Estimates, from a fitted model

# ML-estimated band gap energy [eV]; ML-estimated nanoindentation hardness [GPa]
GaSb0.1As0.9 1.13 6.3
MgNiRuO4 0.97 9.5
Bi₃KS₄Se 0.82 0.86
K₂O₉TeW₂ 3.73 3.11
Gd₂.₇Pr₀.₃Mg₀.₅SiS₇ [P6₃] 2.74 3.99
BDyO₈Sb₂ 3.51 7.7
Se₄SiSnZn 1.98 2.05
B0.9Ga0.1N 5.29 28.1
Gd₃H₃O₈Se₂Ti₂ 1.84 4.43
Zn4.8GaSn0.2O7 3.09 6.2
calcium magnesium oxide (Ca₀.₀₆Mg₀.₉₄O) 7.50 8.8
FeO₆Sb₂ 1.27 8.6
AsCeTe 0.51 3.20
strontium lead selenide (Sr₀.₀₈Pb₀.₉₂Se) 0.36 0.56
SrTa₁.₉₆Nb₀.₀₄Bi₂O₉ 4.06 5.7
barium silver indium selenide (BaAgInSe₃) 1.90 1.44
Mg0.4Ca1.6ScSbO6 4.03 9.0
rubidium strontium iron oxide (RbSrFe₅O₉) 1.88 5.6
thallium lanthanum magnesium sulfide (TlLa₂MgS₅) 2.41 2.52
YCdS3 2.55 2.49
zinc magnesium oxide (Zn₀.₆₆Mg₀.₃₄O) 4.01 5.6
Cs3Nb9Te3.74Mo0.26O32 3.28 5.2
CdCO₀.₀₆N₁.₉₄ 3.69 3.39
Sn₀.₉₉Er₀.₀₀₀₄In₀.₀₁₉₆Ga₀.₀₂Se 0.83 0.77